Learned estimates of DFT results for real and hypothetical materials (not first-principles results):

## Ba2SrHo2S6 in No. 122
ML-GW (G0W0 from r2SCAN) results
remark: 4f levels left out
predicted VBM–CBM gap: 3.54 eV

## Al5P3Te3 in No. 9
ML-r2SCAN+rVV10 results
effective mass of electrons: 0.42 mₑ

## a-Ba0.66Si0.29B0.05Ox
ML-r2SCAN results
remark: a learned potential made the glass
dielectric constant κ (static): 13.4

## Ti (titanium) in No. 194, dilute As impurity
ML-r2SCAN results
ΔH_sol (elemental solute reference): -1.67 eV